Surrogate-model predictions

compound & symmetry & system & functional & remark & result \\
\hline
LaAlO3 & R-3c & migration of interstitial Br, rhombohedral, charge -1 & surrogate r2SCAN & - & migration barrier 1.28 eV \\
wurtzite AlN & - & Be-on-Al substitution and one As atom in place of a host N atom on neighbouring sites & estimated HSE06 & shallow levels aren't counted & position of the +1/0 level above the VBM 1.56 eV \\
zinc-blende ZnTe & - & interstitial H atom as a nearest neighbour of an extra Ni atom between lattice sites & ML-HSE06 & shallow levels aren't counted & transition level above valence band (+1/-1) 1.12 eV \\
rock-salt MgO & - & complex of the C-on-Mg substitution and the S_O substitutional defect at nearest-neighbour separation & estimated HSE06 & - & binding energy (positive if they attract) (C_Mg(0) + S_O(0) → C_Mg–S_O(0)) 1.76 eV \\
Sc2O3 & Ia-3 & Ta migration by the interstitial mechanism, bixbyite, charge +5 & surrogate HSE06 & - & activation energy for migration 2.34 eV \\
quartz-type GeO2 & - & P-on-O substitution with Fe at an interstitial site as its nearest neighbour & estimated HSE06 & - & binding energy associated with P_O(-1) + Fe_i(0) → P_O–Fe_i(-1) 0.62 eV \\
zinc-blende GaP & F-43m & beryllium at a gallium site beside aluminum in place of one gallium atom & ML-estimated HSE06 & - & binding energy (positive if they attract) (Al_Ga(0) + Be_Ga(-1) → Al_Ga–Be_Ga(-1)) 0.01 eV \\
zinc-blende ZnS & - & Ni interstitial carrying total charge +2 & surrogate r2SCAN & - & energy barrier for diffusion (excluding formation) 0.73 eV \\